Machine-learning estimates, not calculations

RuAl(111) (Pm-3m) deposited on Mo<sub>3</sub>Ga(100) (Pm-3n) by ML-r2SCAN+rVV10 => work of separation W<sub>sep</sub> 5.49 J/m^2
Mo<sub>2</sub>GaC(0001) (P6<sub>3</sub>/mmc) deposited on CaSnF<sub>6</sub>(11-20) (R-3) by ML-r2SCAN+rVV10 (remark: this method failed a lab check: work of separation) => work of separation W<sub>sep</sub> 1.93 J/m^2